Within ML-r²SCAN with HSE06's shift, melt-quenched amorphous S0.61Se0.21Al0.18 (remark: a learned potential made the glass; this method failed a lab check) is found to have an estimated Tauc-plot optical bandgap of 1.85 eV.
LiMg2AlO4 (space group Cmmm) was studied in ML-r²SCAN+rVV10, where its elastic shear modulus equals 136 GPa.
Within ML-r²SCAN+rVV10 with HSE06 band edges, Mg on Ba's site in BaMg2As2 (space group P-3m1) (in the growth that favours it most) (remark: further charges may be stable) is found to have an energy of defect formation with the Fermi level at the gap centre of 0.73 eV.
Within ML-r²SCAN+rVV10, orthorhombic KPOS2 (space group Pnna) is found to have an estimated bandgap energy of 3.47 eV.